FeB (Pnma), boron vacancy (V_B) diffusion, path: the easiest
functional: ML-r²SCAN on a learned potential's paths
barrier height for migration: 0.7 eV

Zr3B4C (R-3m), C migration by the vacancy mechanism, path: the easiest
functional: ML-r²SCAN on a learned potential's paths
barrier height for migration: 4.6 eV

Y2CuGe4O12 (P-1), Cu migration by the vacancy mechanism, charge: 2, path: the easiest
functional: ML-HSE06 on a learned potential's paths
barrier height for migration: 1.8 eV

Cu2ZrSe3 (P21/m), Cu migration by the vacancy mechanism, charge: 2, path: the easiest
functional: ML-r²SCAN+rVV10 on a learned potential's paths
barrier height for migration: 0.9 eV

ZnTiO3 (P21/c), O migration by the vacancy mechanism, charge: -2, path: the easiest
functional: ML-r²SCAN on a learned potential's paths
barrier height for migration: 0.7 eV

Sr2Sn (Fm-3m), strontium vacancy (V_Sr) diffusion, ion charge: 2, path: the easiest
functional: ML-r²SCAN on a learned potential's paths
barrier height for migration: 0.5 eV

Mg2BeI2Cl4 (R-3m), Mg migration by the interstitial mechanism, charge: 2, path: the easiest
functional: ML-HSE06 on a learned potential's paths
barrier height for migration: 0.7 eV

YLaO3 (Pnma), yttrium vacancy (V_Y) diffusion, ion charge: 3, path: the easiest
functional: ML-HSE06 on a learned potential's paths
barrier height for migration: 2.9 eV